These calculated values have been blurred a little, so none is exact.

The charge-state transition level (0/+1) referenced to the VBM that approximate r2SCAN assigns to Al on Si's site next to C on Si's site in β-Si3N4 (P63/m) (remark: the host may rearrange around Al_Si–C_Si(+1)) is about -0.13 eV.
For a Hf-for-La substitution complexed with interstitial O in A-La2O3, approximate PBE0 gives the charge-state transition level (−1/+1) referenced to the VBM as about 2.16 eV.
Within approximate r2SCAN, the charge-state transition level (+2/+4) referenced to the VBM for O on N's site next to a vacancy of N in wurtzite GaN (P63mc) comes to about -1.16 eV.
This section concerns H in an interstitial position complexed with O in an interstitial position in beta-Si3N4 (remark: the host may rearrange around H_i–O_i(-1)), whose charge-state transition level (−1/+1) referenced to the VBM in approximate HSE06 is 1.14 eV.
